Surrogate-model predictions

crystal  theory  work of separation [J/m²]
P-3m1 Nd2O2Se(0001) on Fm-3m PbTe(111)  ML-r2SCAN+rVV10  0.34
Ag3PS4 (010) [Pmn2_1]/YOF (0001) [R-3m]  ML-r2SCAN+rVV10  0.38